Surrogate-model predictions

Q: What does surrogate r²SCAN give for V$_{O}$-mediated Te$_{O}$ diffusion in hexagonal BeO (space group P6$_3$mc, no. 186) (wurtzite, net charge 0)?
A: The migration barrier is 5.31 eV.

Task: estimate the ML-predicted HSE06 result for the Si$_{Hf}$–Sc$_{Hf}$ complex in monoclinic HfO$_2$ (remark: shallow levels aren't counted).
Answer: transition level above valence band (0/-1) 0.98 eV

Task: estimate the ML-HSE06 result for a pair made of a vanadium interstitial defect and Ga-site Al in monoclinic Ga$_2$O$_3$ (remark: shallow levels aren't counted).
Answer: transition level above valence band (+3/+2) 1.93 eV

Q: What does surrogate HSE06 give for the V$_{As}$–La$_{Ga}$ complex in GaAs?
A: The binding energy (positive if they attract) (Fermi level at mid-gap) is 1.07 eV.